These calculated values have been blurred a little, so none is exact.

Evaluating the Schottky barrier to the valence band for TiAl3 on diamond(001) (remark: this method failed its lab check) with approximate r2SCAN with HSE06 band edges gives 1.85 eV.
The approximate r2SCAN with HSE06 band edges functional places the Schottky barrier to the valence band for CaSi on ZnO(000-1) (remark: this method failed its lab check) at about 2.70 eV.
Q: What is the approximate r2SCAN with HSE06 band edges Schottky barrier to the valence band for the pentatungsten trisilicide–c-BN (110) interface (remark: this method failed its lab check)? A: 2.4 eV.
The approximate r2SCAN+rVV10 with HSE06 band edges number for the Schottky barrier to the valence band of tin selenide monolayer supported on ruthenium (10-10) (remark: the sheet didn't stay whole; this method failed a lab check: a barrier's change between two contacts, against spectra) is 0.70 eV.
What does approximate r2SCAN+rVV10 with HSE06 band edges give for the Schottky barrier to the valence band of the hexagonal carbon (0001)/cubic gallium phosphide (110) contact (remark: this method failed a lab check: a barrier's change between two metals on one substrate)? about 0.88 eV.
